ML-r2SCAN with HSE06's shift predicts that a-Ga₁₉Si₁₆As₃₀Te₃₅ (remark: a learned potential made the glass; this method failed a lab check) has an estimated Tauc gap of 1.0 eV.

ML-r2SCAN with HSE06's shift gives amorphous Al47Sr41Si12 oxide (remark: a learned potential made the glass; this method failed a lab check) an estimated Tauc gap of 5.3 eV.

ML-r2SCAN with HSE06's shift gives a-(ZnO)₀.₄₆(SiO₂)₀.₄(WO₃)₀.₁₄ (remark: a learned potential made the glass; this method failed a lab check) an estimated Tauc gap of 4.5 eV.

ML-r2SCAN with HSE06's shift predicts that a-(SiO₂)₀.₅₁₄(HfO₂)₀.₃₄₃(Al₂O₃)₀.₁₄₃ (remark: a learned potential made the glass; this method failed a lab check) has an estimated Tauc gap of 6.1 eV.

ML-r2SCAN with HSE06's shift gives a-Si₀.₇Al₀.₂₇Ca₀.₀₃O₀.₄₅₄N₀.₉₂₁ (remark: a learned potential made the glass; this method failed a lab check) an estimated Tauc gap of 4.9 eV.

ML-r2SCAN with HSE06's shift gives amorphous Ge91Hf9 oxide (remark: a learned potential made the glass; this method failed a lab check) an estimated Tauc gap of 4.9 eV.

ML-r2SCAN with HSE06's shift gives a-(SiO₂)₀.₇₄₉(Al₂O₃)₀.₁₂₃(TiO₂)₀.₀₈₂(Na₂O)₀.₀₄₇ (remark: a learned potential made the glass; this method failed a lab check) an estimated Tauc gap of 4.7 eV.

ML-r2SCAN with HSE06's shift predicts that a-(SiO₂)₀.₉₁₉(P₂O₅)₀.₀₈₁ (remark: a learned potential made the glass; this method failed a lab check) has an estimated Tauc gap of 7.9 eV.